Surrogate-model predictions

Calculations on a CaH₂(0001) slab in P-3m1 (from the bulk band edges) with ML-r²SCAN+rVV10 yield a VBM depth below vacuum of 5.1 eV. With ML-HSE06, we obtain for Pd on Pb's site in PbTe in Fm-3m (remark: further charges may be stable) a charge-state transition level (0/−1) referenced to the VBM of 0.4 eV. Calculations on Bi2MgIrO6 in P21/c with ML-HSE06 yield an estimated band gap Eg of 1.1 eV. Calculations on NaAsBrCl₃ in P-1 with ML-r2SCAN yield an electron effective mass m* of 1.7 m₀. With ML-r2SCAN, we obtain for a pair of Ge_Sn and Sn_Ge antisite defects in zinc-blende SnGe (charge: 0) an E_f (close antisite pair) of 0.1 eV. With ML-r2SCAN, we obtain for Zr₃NiH in Cm an estimated band gap Eg of 0.0 eV. Calculations on amorphous As79Ta21 oxide with ML-r2SCAN (remark: a learned potential made the glass) yield an estimated gap with tail states of 3.3 eV. With ML-r²SCAN+rVV10 with HSE06 band edges, we obtain for the LaRh (010) (Cmcm)/rubidium tetrachlorozincate (001) (Pnma) contact (remark: this method failed a lab check) a Schottky barrier Φn of 0.5 eV. With ML-HSE06 on a learned potential's paths, we obtain for tellurium diffusion via vacancies in Ba₅Li₃Al₃Re₆Te₉S₁₁ in C2/c (ion charge: -2, path: the easiest) a migration barrier of 1.4 eV. With ML-r²SCAN+rVV10, we obtain for the potassium tetrachloroplatinate (100) (P4/mmm)/bismuth oxyselenide (103) (I4/mmm) interface (remark: this method failed a lab check) a work of interfacial separation of 0.3 J/m^2. With ML-r2SCAN, we obtain for BeMnGa₄Se₈ in P-4 an estimated band gap Eg of 2.2 eV. Calculations on CoPtSbO6 in P-31c with ML-r²SCAN+U yield a plasma frequency of 1.3 eV. Calculations on ScZr₃Mo₈ in R3m with ML-r2SCAN yield a plasma frequency of 4.9 eV. With ML-r2SCAN, we obtain for RbAu(IO₃)₄ in C2/c a ΔHf of -0.4 eV atom⁻¹. Calculations on CuZnCr4Te8 in F-43m with ML-r2SCAN (remark: without LO-TO splitting) yield a highest phonon wavenumber at q = 0 (without LO–TO splitting) of 245 cm⁻¹. Calculations on ZrS in P4/nmm with ML-HSE06 yield an estimated band gap Eg of 0.0 eV. Calculations on a dilute Cu solute in Ca in Im-3m with ML-r2SCAN yield an impurity solution energy relative to its pure element of 0.7 eV. Calculations on substitutional aluminum on the titanium site in Ga₄TiO₈ in C2/m with ML-DD-RSH-CAM (remark: further charges may be stable) yield a charge-state transition level (+1/0) referenced to the VBM of 1.6 eV. Calculations on CsAg3HfTe4 in P-43m with ML-r2SCAN yield a lattice contribution to the thermal conductivity at 300 K (directional average, single isotope per element, r2SCAN + BTE) of 0.5 W/(m·K). With ML-r²SCAN+rVV10 with HSE06 band edges, we obtain for the PrMg₂ (100) (Fd-3m)/yttrium orthoferrite (110) (Pnma) contact (remark: this method failed a lab check; 4f levels left out) a Schottky barrier Φn of 0.8 eV. With ML-HSE06 on a learned potential's paths, we obtain for calcium diffusion via vacancies in pyrochlore Ca₂Nb₂O₇ (ion charge: 2, path: the easiest) a migration barrier of 1.8 eV. Calculations on the In₀.₁₈₇₅Al₀.₁₂₅Ga₀.₆₈₇₅As/Al₀.₅Ga₀.₅As₀.₅Sb₀.₅ heterojunction grown on InP(001) with ML-HSE06 + SOC (remark: this method failed a lab check) yield a CBO (Al₀.₅Ga₀.₅As₀.₅Sb₀.₅ relative to In₀.₁₈₇₅Al₀.₁₂₅Ga₀.₆₈₇₅As) of 0.7 eV. Calculations on the bismuth (0001) (R-3m)/hafnium disulfide (0001) (P-3m1) contact with ML-r²SCAN+rVV10 with HSE06 band edges (remark: this method failed a lab check) yield a Schottky barrier Φn of 0.2 eV. With ML-r2SCAN, we obtain for a Mg₄PdPt₂Au(0001) slab in R-3m an O adsorption energy (r2SCAN) of -0.1 eV. Calculations on non-crystalline Sb–Te–Se (21 at.% Sb, 69 at.% Te and 10 at.% Se) with ML-r²SCAN+rVV10 (remark: a learned potential made the glass) yield a mass density ρm of 5.8 g/cm^3. With ML-r2SCAN, we obtain for a Ti₃SiC(102) slab in Pnma a workfunction of 3.8 eV. Calculations on substitutional sulfur on the fluorine site in Ba₂InO₃F in P4/nmm with ML-r²SCAN with HSE06 band edges (remark: further charges may be stable) yield a charge-state transition level (0/−1) referenced to the VBM of 0.6 eV. With ML-HSE06 + SOC, we obtain for the GaAs₀.₆₈₇₅P₀.₃₁₂₅/gallium arsenide heterojunction grown on Ge(110) (remark: this method failed a lab check) a CBO (GaAs relative to GaAs₀.₆₈₇₅P₀.₃₁₂₅) of -0.1 eV. With ML-r2SCAN, we obtain for non-crystalline Mg–Te–S (6 at.% Mg, 9 at.% Te and 85 at.% S) (remark: a learned potential made the glass) a total dielectric constant (electronic + ionic) of 7.0. Calculations on Er2Al2In3B3O15 in I4/mmm with ML-DD-RSH-CAM with spin-orbit coupling (remark: 4f levels left out) yield an estimated band gap Eg of 6.1 eV. Calculations on K4MnNp3O12 in Im-3m with ML-r2SCAN yield an electron effective mass m* of 3 m₀.